A fitted model's guesses for known or invented materials.

We ran ML-r2SCAN on tetragonal TlSr2Al2F11 [I4/mmm, no. 139] and found that its estimated band gap is 6.46 eV.
We ran ML-r2SCAN on orthorhombic MgNb2S4 [Pnnm, no. 58] and found that its shear modulus μ is 62 GPa.
When a (001) slab of tetragonal BiAgNb2O7 [I-4m2, no. 119] is calculated with ML-r2SCAN, the ionization potential is 5.71 eV.
When a (001) slab of orthorhombic Nb11Ge8 [Pnma, no. 62] is calculated with ML-r2SCAN, the E_ads(F) from r2SCAN is -2.16 eV.
We ran ML-r2SCAN on tetragonal Sr4Ca3Sb8O19 [I-42m, no. 121] and found that its α_V/3 at 300 K is 11.2 10⁻⁶/K.
When C on the N site (C_N) in cubic Sr2NF (strontium nitride fluoride) [Fd-3m, no. 227] is calculated with ML-DD-RSH-CAM (remark: further charges may be stable), the (1+/0) level relative to the valence band maximum is 1.72 eV.
When monoclinic Zn2Ta2O7 [C2/c, no. 15] is calculated with ML-r2SCAN, the α_V/3 at 300 K is 1.0 10⁻⁶/K.
When a-Zn0.49W0.37Si0.14O1.88 is calculated with ML-r2SCAN+rVV10 (remark: a learned potential made the glass), the density is 5.42 g/cc.
We ran ML-r2SCAN on monoclinic Na7Ca3CrSn3Te14 [P21, no. 4] and found that its r2SCAN-calculated ε_inf is 6.97.
We ran ML-r2SCAN+rVV10 on CuAl2(110)/BPO4(100) (remark: this method failed a lab check) and found that its work of interfacial separation is 0.26 J m-2.
When tetragonal RaMgTiTe4 [I-4, no. 82] is calculated with ML-r2SCAN, the r2SCAN-calculated ε_inf is 6.86.
When tetragonal AlTiN2 [P4/nmm, no. 129] is calculated with ML-r2SCAN (remark: without LO-TO splitting), the highest optical phonon frequency at Γ is 693 cm^-1.